Estimates from a network trained on simulations for possibly hypothetical materials:

With ML-HSE06+SOC, we obtain for the junction between In0.375Ga0.625As0.125Sb0.875 and AlxGa1−xAs (x = 0.1875), strained to GaSb (001) (remark: this method failed a lab check) an electron barrier from the first layer into the second of -0.3 eV.
With ML-HSE06+SOC, we obtain for In0.5Al0.1875Ga0.3125As/In0.25Al0.75As0.5Sb0.5 on AlAs0.55Sb0.45(001) (remark: this method failed a lab check) an electron barrier from the first layer into the second of 0.8 eV.